Rough figures, taken from calculations and perturbed at random.

System: a F substitutional on O neighboring a F substitutional on O in bixbyite In₂O₃; functional: approximate hybrid DFT (HSE06); pair binding energy (positive = bound) for neutral pair from neutral constituents: about -0.3 eV.
For reference, the approximate DFT (r2SCAN) partition energy ΔE_part (in Ge relative to in Si) for P_Ge or P_Si at the Ge/Si(111) interface (1.95×10¹⁴/cm²) is 0.28 eV.
Method: approximate DFT (r2SCAN); property: pair binding energy (positive = bound) for O_N⁰ + O_N⁺ ⇌ (O_N-O_N)⁺; structure: O on N's site next to O on N's site in h-BN (P63/mmc); value: about 0.48 eV.
Going by approximate DFT (r2SCAN), the segregation energy E_seg from the GaN interior for Fe in place of Al or Ga at the interface of Al0.25Ga0.75N on GaN(0001) (2.85×10¹⁴ per cm²) should be about 0.0 eV.
Going by approximate DFT (r2SCAN), the metastable transition level ε(5-/4-) measured from the VBM for a vacancy of Zr next to interstitial H in HfZrO4 (Pc, an ordered alloy) (remark: v_Zr–H_i(-5) may not be converged) should be about 2.7 eV.
In the case of a F substitutional on O neighboring a La substitutional on Hf in o-HfO₂ (Pca2₁), the pair binding energy (positive = bound) for neutral pair from neutral constituents from approximate hybrid DFT (HSE06) is about 5.03 eV.
Approximate hybrid DFT (HSE06) puts the transition level ε(0/2+) measured from the VBM for interstitial H next to interstitial H in tetragonal SrTiO3 (I4/mcm) (remark: sensitive to the host's soft mode; the perfect host can distort, which the reference lacks; at or just beyond a band edge in HSE06) at 3.44 eV.
Modelling a F substitutional on O neighboring a Ti substitutional on Zr in m-ZrO₂ with approximate DFT (r2SCAN), one finds that the E(d = 4.31 Å) − E(nearest pair) for q = +1 (lowest found) is about 0.37 eV.
For a Si₁₋ₓGeₓ (x = 0.9375)/Si₁₋ₓGeₓ (x = 0.53125) heterostructure on Si₀.₂₅Ge₀.₇₅(001), the valence band discontinuity ΔE_v (positive if higher in Si₀.₀₆₂₅Ge₀.₉₃₇₅) expected from approximate HSE06 with spin–orbit coupling is about 0.76 eV.
The approximate r2SCAN+rVV10 result for the unrelaxed work of adhesion of ML α-In₂Se₃ (octahedral In down) supported on Zn(0001) is 0.78 J m-2.
The approximate hybrid DFT (HSE06) data give the pair binding energy (positive = bound) for F_S⁰ + Nb_Mo⁻ ⇌ (F_S-Nb_Mo)⁻ for a F substitutional on S neighboring a Nb substitutional on Mo in molybdenite (MoS₂) (P6₃/mmc) as 0.4 eV.
Density functional theory with approximate DFT (r2SCAN) puts the metastable transition level ε(6-/5-) measured from the VBM for a B substitutional on Be neighboring a B substitutional on Be in wurtzite BeO (P6₃mc) (remark: B_Be–B_Be(-6) has rearranged away from the named sites; some electrons of B_Be–B_Be(-6) may be the host's own; B_Be–B_Be(-6) may not be converged) at 7.89 eV.
